Estimates for ideal, clean interfaces

ML-r²SCAN+rVV10 gives cadmium telluride (111)B/rhombohedral alumina (0001) a work of separation of 0.74 J/m². ML-r²SCAN+rVV10 gives the Cu<sub>3</sub>Au (111)/B-terminated zirconium diboride (0001) interface (remark: this method has passed no lab check, and failed one on pairs that react) a work of separation of 3.55 J/m². ML-r²SCAN+rVV10 predicts that bismuth disulfide (10-1)/zinc gallate (100) has a work of separation of 1.43 J/m². ML-r²SCAN+rVV10 gives sodium chloride (100)/strontium stannate (101) a work of separation of 1.12 J/m². ML-r²SCAN+rVV10 predicts that bismuth (0001)/magnesium antimonide (0001) (remark: this method failed a lab check: work of separation) has a work of separation of 0.58 J/m². ML-r²SCAN+rVV10 predicts that copper(I) sulfide (102)/zirconium diselenide (0001) has a work of separation of 0.58 J/m². ML-r²SCAN+rVV10 gives boron subphosphide (0001)/6H silicon carbide (0001)B a work of separation of 5.26 J/m². ML-r²SCAN+rVV10 predicts that indium bismuthide (102)/dinickel germanide (001) has a work of separation of 2.38 J/m². ML-r²SCAN+rVV10 gives the barium (110)/ruthenium dioxide (110) interface (remark: this method has passed no lab check, and failed one on pairs that react) a work of separation of 3.15 J/m². ML-r²SCAN+rVV10 gives molybdenum diboride (10-14)/magnesium oxide (100) (remark: this method failed a lab check: work of separation) a work of separation of 1.21 J/m². ML-r²SCAN+rVV10 predicts that zirconium digermanide (010)/rhenium (10-10) has a work of separation of 4.36 J/m². ML-r²SCAN+rVV10 predicts that Fm-3m Cu(111) on P4/mmm NbRu(101) has a work of separation of 3.83 J/m². ML-r²SCAN+rVV10 gives platinum monogermanide (101)/NbIr (110) a work of separation of 3.97 J/m². ML-r²SCAN+rVV10 predicts that Fm-3m Ag(111) on Pnma BaCl2(001) (remark: this method failed a lab check: work of separation) has a work of separation of 0.49 J/m². ML-r²SCAN+rVV10 predicts that hexagonal cadmium selenide (0001)A/lead sulfide (111) has a work of separation of 0.48 J/m². ML-r²SCAN+rVV10 predicts that silver (110)/rhodium (111) has a work of separation of 2.82 J/m². ML-r²SCAN+rVV10 gives HoTl (110)/tantalum diboride (10-11) a work of separation of 2.44 J/m². ML-r²SCAN+rVV10 predicts that Fm-3m Pt(111) on P21/m V2O5(001) (remark: this method failed a lab check: work of separation) has a work of separation of 0.73 J/m². ML-r²SCAN+rVV10 gives potassium bromide (110)/CdZnTe<sub>2</sub> (100) [zincblende (110)] a work of separation of 0.49 J/m². ML-r²SCAN+rVV10 gives I4/m Nb4N5(001) on Fm-3m KCl(100) (remark: this method failed a lab check: work of separation) a work of separation of 0.48 J/m². ML-r²SCAN+rVV10 predicts that LuRh<sub>2</sub> (111)/LaNi<sub>2</sub> (111) has a work of separation of 3.86 J/m². ML-r²SCAN+rVV10 gives iridium (111)/dysprosium dihydride (111) a work of separation of 3.73 J/m². ML-r²SCAN+rVV10 gives F-43m NiMnSb(100) on Cmcm Sr3Sn2O7(100) (remark: this method failed a lab check: work of separation) a work of separation of 1.77 J/m². ML-r²SCAN+rVV10 gives Pnma NiSi(001) on F-43m ZnTe(110) (remark: this method failed a lab check: work of separation) a work of separation of 0.89 J/m². ML-r²SCAN+rVV10 predicts that P-3m1 Ta2C(10-10) on F-43m InP(100) (remark: this method failed a lab check: work of separation) has a work of separation of 3.4 J/m². ML-r²SCAN+rVV10 predicts that pentamolybdenum trisilicide (100)/MgCu<sub>2</sub> (100) has a work of separation of 3.42 J/m². ML-r²SCAN+rVV10 gives the palladium (111)/diamond-structured carbon (001) interface (remark: this method failed its lab check) a work of separation of 3.75 J/m². ML-r²SCAN+rVV10 predicts that VIr<sub>3</sub> (111)/lead fluoride (111) (remark: this method failed a lab check: work of separation) has a work of separation of 1.11 J/m². ML-r²SCAN+rVV10 predicts that Fm-3m Ag(100) on Cmcm YGe3(001) has a work of separation of 1.81 J/m². ML-r²SCAN+rVV10 predicts that Ibam Ti6Ge5(010) on Pnma CaSnO3(010) (remark: this method failed a lab check: work of separation) has a work of separation of 2.81 J/m². ML-r²SCAN+rVV10 predicts that Pbam Ru5Si3(110) on Fm-3m Mg2Ge(111) (remark: this method failed a lab check: work of separation) has a work of separation of 2.52 J/m². ML-r²SCAN+rVV10 predicts that magnesium germanium arsenide (100)/yttrium niobate (010) has a work of separation of 0.58 J/m².